| crystal | space group | case | theory | result |
|---|---|---|---|---|
| Cu₆NbVSe₈ | P4̄m2, No. 115 | - | ML-r2SCAN+rVV10 | shear modulus of elasticity 25.9 GPa |
| (4 0 1̄)-oriented TaOCl₂ surface | C2/m, No. 12 | from the bulk band edges | ML-HSE06 | VBM depth below vacuum 6.57 eV |